{"formula": "NaBS2", "sg": "R-3c", "xc": "ML-HSE06", "electronic permittivity": 3.65}
{"formula": "Be8Zn2Te5S5", "sg": "C2/m", "xc": "ML-r²SCAN and r²SCAN+rVV10", "electronic permittivity": 6.09}
{"formula": "Li2GaAlSe4", "sg": "#2", "xc": "ML-r²SCAN", "electronic permittivity by r2SCAN": 4.78}
{"formula": "BaSe3O9", "sg": "#4", "xc": "ML-r²SCAN", "electronic permittivity": 3.00}
{"formula": "K2LiInSiAs5", "sg": "#2", "xc": "ML-r²SCAN", "electronic permittivity by r2SCAN": 7.43}
{"formula": "Mn3CrNiAgF18", "sg": "#2", "xc": "ML-HSE06", "electronic permittivity": 2.97}
{"formula": "CdGa4P4S", "sg": "#160", "xc": "ML-r²SCAN", "electronic permittivity": 8.5}
{"formula": "ordered Mg0.5Hg0.5Te", "sg": "#33", "xc": "ML-r²SCAN", "electronic permittivity": 7.40}
{"formula": "Ga3Ag3PoS8", "sg": "#115", "xc": "ML-r²SCAN and r²SCAN+rVV10", "electronic permittivity": 7.36}
{"formula": "La2MoO6", "sg": "#15", "xc": "ML-r²SCAN", "electronic permittivity by r2SCAN": 4.40}
{"formula": "Cu2Be2GeO5", "sg": "#2", "xc": "ML-HSE06", "electronic permittivity": 3.88}
{"formula": "Sm3Fe5CuO13", "sg": "#230", "xc": "ML-r²SCAN+U and HSE06", "electronic permittivity": 5.02}
{"formula": "BaSrNiWO6", "sg": "P-3", "xc": "ML-HSE06, on the structure from r²SCAN+U", "electronic permittivity": 4.28}
{"formula": "LiScZrON2", "sg": "#44", "xc": "ML-r²SCAN and r²SCAN+rVV10", "electronic permittivity": 6.70}
{"formula": "YGaSe3", "sg": "#6", "xc": "ML-r²SCAN", "electronic permittivity by r2SCAN": 6.19}
{"formula": "Dy2ScAlO6", "sg": "#14", "xc": "ML-HSE06", "electronic permittivity": 3.93}
{"formula": "modified pyrochlore RbFe2F6", "xc": "ML-HSE06", "electronic permittivity": 2.40}
{"formula": "Rb2Be3Rh10S19", "sg": "#5", "xc": "ML-B3LYP", "electronic permittivity": 9.9}
{"formula": "SnB2O4", "sg": "Ama2", "xc": "ML-r²SCAN", "electronic permittivity": 4.06}
{"formula": "Cs2Li3Ga3Ag2S4O4", "sg": "P4/nmm", "xc": "ML-HSE06", "electronic permittivity": 4.01}
{"formula": "SrAg2SnS4", "sg": "#23", "xc": "ML-r²SCAN", "electronic permittivity": 6.27}
{"formula": "Na2Sn2Se3", "sg": "C2/c", "xc": "ML-r²SCAN", "electronic permittivity by r2SCAN": 8.2}
{"formula": "YScTe2O7", "sg": "#14", "xc": "ML-HSE06, on the structure from r²SCAN", "electronic permittivity in HSE06": 3.97}
{"formula": "ScCl3", "sg": "P63/m", "xc": "ML-HSE06", "electronic permittivity": 3.09}